Ba3Gd2P4Se16 sample notes — ML-estimated fundamental gap should be 2.3 electron volts.